Calculated results with some random noise added

1. ordered Hf0.5Zr0.5O2 (space group #7), substitutional fluorine on the oxygen site paired with substitutional carbon on the oxygen site, compositionally ordered alloy: approximate HSE06 complex binding energy for Fermi level at the conduction band minimum (energy cost of separating the pair) -0.15 eV
2. zinc-blende indium monophosphide (space group #216), substitutional nitrogen on the phosphorus site paired with substitutional cadmium on the indium site: approximate HSE06 complex binding energy for Fermi level at the valence band maximum (energy cost of separating the pair) -0.06 eV
3. beta-gallium sesquioxide, substitutional lithium on the gallium site paired with substitutional chlorine on the oxygen site: approximate HSE06 (0/−) defect level above the top of the valence band 1.09 eV
4. alpha-aluminum(III) oxide (space group #167), substitutional yttrium on the aluminum site paired with substitutional lanthanum on the aluminum site: approximate HSE06 (2+/+) defect level below the bottom of the conduction band 7.77 eV
5. 4H-SiC (space group P63mc), As on Si's site next to P on Si's site: approximate HSE06 (2+/0) defect level below the bottom of the conduction band 0.35 eV
6. HfO2 (space group Pca21), Sr on Hf's site next to a vacancy of O: approximate HSE06 (0/−) defect level below the bottom of the conduction band 1.65 eV
7. wurtzite aluminium nitride (space group #186), substitutional titanium on the aluminum site paired with substitutional sulfur on the nitrogen site: approximate HSE06 (remark: at or just beyond a band edge in HSE06) (0/−) defect level above the top of the valence band 5.49 eV
8. zinc-blende gallium monophosphide, hydrogen at an interstitial site paired with substitutional sulfur on the phosphorus site: approximate HSE06 complex binding energy for Fermi level at the conduction band minimum (energy cost of separating the pair) 0.68 eV
9. 2H-WSe2 (space group P63/mmc), interstitial H next to interstitial H: approximate HSE06 complex binding energy for Fermi level at the valence band maximum (energy cost of separating the pair) -0.26 eV
10. ordered crystalline indium gallium zinc oxide (space group #10), Br_i diffusion, charge state +1: approximate r²SCAN migration barrier along [0 1 0] 0.94 eV
11. quartz (silicon(IV) oxide) (space group #154), substitutional germanium on the silicon site paired with substitutional carbon on the oxygen site: approximate HSE06 (remark: C_O–Ge_Si can rearrange into a lower defect) complex binding energy for neutral defects (energy cost of separating the pair) -0.06 eV
12. MgO (magnesium monoxide) (space group #225), substitutional gallium on the magnesium site paired with substitutional boron on the magnesium site: approximate HSE06 (2+/0) defect level below the bottom of the conduction band 1.02 eV
13. rutile titanium(IV) oxide (space group #136), Cu_i diffusion, charge state +2, unpaired electrons: 1: approximate HSE06 migration barrier along [0 0 1] 0.43 eV
14. hafnon (hafnium(IV) silicate), oxygen vacancy paired with substitutional phosphorus on the silicon site: approximate HSE06 complex binding energy for neutral defects (energy cost of separating the pair) 1.98 eV
15. cubic diindium trioxide, oxygen vacancy paired with substitutional hafnium on the indium site: approximate HSE06 complex binding energy for Hf_In^{+} + V_O^{+} + e⁻ ⇌ (Hf_In-V_O)^{+} (energy cost of separating the pair) -0.82 eV
16. diamond cubic Si (space group Fd-3m), Ge on Si's site next to Te on Si's site: approximate HSE06 complex binding energy for Ge_Si^{0} + Te_Si^{+} ⇌ (Ge_Si-Te_Si)^{+} (energy cost of separating the pair) 0.06 eV
17. wurtzite gallium mononitride (space group #186), substitutional sulfur on the nitrogen site paired with substitutional arsenic on the nitrogen site: approximate HSE06 complex binding energy for Fermi level in the middle of the gap (energy cost of separating the pair) 0.14 eV
18. zinc-blende ZnSe (space group F-43m), interstitial H next to interstitial H: approximate HSE06 complex binding energy for H_i^{-} + H_i^{+} ⇌ (H_i-H_i)^{0} (energy cost of separating the pair) 2.4 eV
19. monoclinic zirconium(IV) oxide, oxygen vacancy paired with substitutional gallium on the zirconium site: approximate HSE06 (+/−) defect level above the top of the valence band 3.34 eV
20. tetragonal tin(II) oxide (space group #129), Ar_i diffusion, charge state 0: approximate r²SCAN (remark: The lowest form's or the saddle's largest moves, in the smaller cell and then in HSE06, add up to over 0.8 Å, so HSE06's value is less sure) migration energy for two-dimensional diffusion in the (0 0 1) plane 0.16 eV
21. cubic scandium sesquioxide (space group #206), hydrogen at an interstitial site paired with a scandium vacancy: approximate HSE06 (remark: the host may rearrange around v_Sc–H_i(+2); the host may rearrange around v_Sc–H_i(+1)) (2+/+) defect level above the top of the valence band 1.03 eV
22. fcc iridium (space group #225), N_i diffusion: approximate r²SCAN migration barrier in all three dimensions 2.35 eV
23. β-trisilicon tetranitride (space group #176), hydrogen at an interstitial site paired with substitutional aluminum on the silicon site: approximate HSE06 complex binding energy for Al_Si^{-} + H_i^{+} ⇌ (Al_Si-H_i)^{0} (energy cost of separating the pair) 0.92 eV
24. zinc-blende Si0.5Ge0.5, silicon vacancy paired with substitutional carbon on the silicon site, compositionally ordered alloy: approximate HSE06 (remark: C_Si–v_Si(-2) can rearrange into a lower defect; C_Si–v_Si can rearrange into a lower defect; C_Si(0) can rearrange into a lower defect) complex binding energy for Fermi level at the conduction band minimum (energy cost of separating the pair) 0.56 eV